These notes report only estimates from a machine-learned model of what the named methods would give, not calculations or measurements. Some random noise has been added.

Using ML-r2SCAN, we find that the dopant segregation energy (positive if the dopant prefers the semiconductor interior to every interface site) for an interface between Ni3Sn4 (relaxed from COD 2106093) and Si(111) containing the Bi-on-Si substitution (remark: an idealized interface) is -1.3 eV.
In ML-r2SCAN, the dopant segregation energy associated with As on the Si sublattice at the buried interface of Co-covered Si(001) (remark: an idealized interface) is about -0.69 eV.
For Ta2Co on Si(001) with Ta at an interstitial site at the interface (remark: an idealized interface), ML-r2SCAN gives the segregation energy (dopant energy at the best interface site minus that inside the semiconductor) as about -2.58 eV.
The minimum segregation energy (interface minus semiconductor interior, at the most favourable site) obtained with ML-r2SCAN for the Mn_i defect at the buried interface of Ga (α-gallium)-covered Si(111) (remark: an idealized interface) is -1.9 eV.
